Machine-learning estimates, not calculations

compound & space group & case & theory & remark & result \\
\hline
4H-SiC & - & extra, interstitial N atom beside Be in place of one C atom & surrogate HSE06 & - & binding energy for E_F pinned at the conduction band's bottom -0.47 eV \\
diamond cubic Si & Fd-3m & In on Si's site next to vanadium (V, which isn't a vacancy) on Si's site & ML-HSE06 & - & binding energy (positive if they attract) (In_Si(-1) + vanadium_Si(+1) → In_Si–vanadium_Si(0)) 1.03 eV \\
alpha-Al2O3 & R-3c & Si-on-Al substitution adjacent to the Si_Al substitutional defect & surrogate HSE06 & - & binding energy for E_F pinned at the valence band's top -0.4 eV \\
wurtzite AlN & - & Fe on the Al sublattice next to the Si_Al substitutional defect & estimated HSE06 & - & binding energy for Fe_Al(-1) + Si_Al(+1) → Fe_Al–Si_Al(0) 0.7 eV \\
monoclinic ZrO2 & P21/c & nearest-neighbour configuration of substitutional Mg on the Zr site and the Ca-on-Zr substitution & estimated HSE06 & - & pair binding energy for a Fermi level at the host's own trapped hole's level 0.42 eV \\
rock-salt MgO & - & complex of the B-on-Mg substitution and a single Ag atom replacing Mg at nearest-neighbour separation & ML-estimated HSE06 & - & charge-conserving binding energy for Ag_Mg(0) + B_Mg(+1) → Ag_Mg–B_Mg(+1) 0.65 eV \\
monoclinic HfO2 & - & C on Hf's site next to interstitial Ni & ML-estimated HSE06 & - & binding energy associated with C_Hf(-4) + Ni_i(-1) → C_Hf–Ni_i(-5) 2.57 eV \\
cubic In2O3 & - & complex of the S_O substitutional defect and Si substituting for In at nearest-neighbour separation & surrogate HSE06 & shallow levels aren't counted & thermodynamic charge transition level (+5/+3) from the valence band 0.81 eV \\
zinc-blende GaP & F-43m & Mg_Ga-V_Ga complex & ML-predicted HSE06 & shallow levels aren't counted & energy of the -3/-4 transition above the valence band top 1.67 eV \\
wurtzite GaN & - & S on N's site next to interstitial Be & ML-estimated HSE06 & shallow levels aren't counted & ε(+3/+1) above the valence band maximum 2.82 eV \\
quartz (SiO2) & P3221 & Re on Si's site next to interstitial Li & ML-estimated HSE06 & - & fixed-charge binding energy (q = +1) 0.32 eV \\
SiGe, ordered as zinc blende (the real alloy is random) & - & S on Ge's site next to interstitial Cr & ML-predicted HSE06 & - & energy released by the reaction S_Ge(+1) + Cr_i(+1) → S_Ge–Cr_i(+2) 0.7 eV \\